formula & theory & remark & predicted Tauc gap [eV] \\
\hline
a-As$_{49}$Te$_{45}$Se$_{6}$ & ML-r²SCAN with HSE06's shift & a learned potential made the glass; this method failed a lab check & 0.73 \\
a-La$_{2}$O$_{3}$-ZrO$_{2}$-Al$_{2}$O$_{3}$ (molar ratio 36.8:52.9:10.3) & ML-r²SCAN with HSE06's shift & a learned potential made the glass; this method failed a lab check & 5.29 \\
a-Sc$_{2}$O$_{3}$-TiO$_{2}$-Ta$_{2}$O$_{5}$-ZrO$_{2}$ (molar ratio 40:41.5:8.1:10.4) & ML-r²SCAN with HSE06's shift & a learned potential made the glass; this method failed a lab check & 4.43 \\
a-In$_{2}$O$_{3}$-P$_{2}$O$_{5}$-Al$_{2}$O$_{3}$ (molar ratio 49:29:22) & ML-r²SCAN with HSE06's shift & a learned potential made the glass; this method failed a lab check & 3.70 \\